Task: estimate the ML-r2SCAN result for CrIn3Pt4 in I4/mmm.
Answer: spin polarization at E_F 9 %

Task: estimate the ML-r2SCAN result for Y2PdAu in P4/mmm, tetragonal.
Answer: product of resistivity and mean free path 9.9 ×10⁻¹⁶ Ω m²

Q: What does ML-r2SCAN give for ordered Hf0.5Ti0.5In0.5Al0.5 in P1, triclinic?
A: The reflectivity for light of wavelength 550 nm is 50.3 %.

Q: What does ML-r2SCAN give for Rb3Y(CO3)3 in Ama2, orthorhombic (temp. 300 K)?
A: The lattice thermal diffusivity is 0.39 mm²/s.

Task: estimate the ML-r2SCAN result for HfInGaSn in Pmmm, orthorhombic.
Answer: unscreened intraband plasma energy 6.55 eV

Q: What does ML-r²SCAN+rVV10 give for Ho2Te5 in P21/m, monoclinic?
A: The smallest intraband plasma frequency is 0.04 eV.

Q: What does ML-r2SCAN give for ScZrTi2Al in P-62m, hexagonal?
A: The real part of the dielectric constant at a wavelength of 633 nm is -0.6.

Task: estimate the ML-r2SCAN result for Na4Y3MnS8 in R-3m, rhombohedral.
Answer: cohesive energy (E_coh) 4.55 eV/atom

Q: What does ML-r²SCAN+U and HSE06 give for Y2MoO5 in Pnma, orthorhombic?
A: The highest longitudinal-optic (LO) polar mode frequency is 701 1/cm.

Q: What does ML-r2SCAN give for Y2Ni4Ge3P in P-4m2?
A: The width of the hyperbolic frequency range is 0.000 eV.

Q: What does ML-r²SCAN and r²SCAN+rVV10 give for C10H24BrCl2NaO5 in C2, monoclinic?
A: The normal-incidence reflectance below the band gap is 0.0470.

Q: What does ML-HSE06 give for SrAgOCl in R-3m, rhombohedral?
A: The estimated band gap including spin-orbit coupling is 3.11 eV.

Task: estimate the ML-r2SCAN result for Nb2MoAl in P4/mmm.
Answer: solar absorptance of an opaque sample 39.8 %

Task: estimate the ML-r²SCAN+rVV10 result for Sc2Se9 in C2/c, monoclinic.
Answer: maximum phonon gap 25 1/cm

Task: estimate the ML-r²SCAN+rVV10 result for MnF2(100) on top of monoclinic HfO2(10-1).
Answer: smallest cross-interface atomic separation 1.98 Å

Task: estimate the ML-HSE06 + SOC result for GaAs0.1875Sb0.8125/Al0.3125Ga0.6875As0.1875P0.8125 on InP(001).
Answer: estimated band gap of the second layer 1.08 eV